ML-r2SCAN gives Mg8Pd2Sn (C2/m) (remark: without LO-TO splitting) a highest zone-center phonon frequency of 297 cm-1.

ML-r2SCAN+rVV10 predicts that SrCa2SnSe4 (P2/m) (remark: without LO-TO splitting) has a highest zone-center phonon frequency of 217 cm-1.

ML-r2SCAN predicts that Cu1 O7 P2 Sr1 (P2_1/c, No. 14) (remark: without LO-TO splitting) has a highest zone-center phonon frequency of 1203 cm-1.

ML-r2SCAN+rVV10 gives C22H28N4O6 (P-1, No. 2) (remark: without LO-TO splitting) a highest zone-center phonon frequency of 3235 cm-1.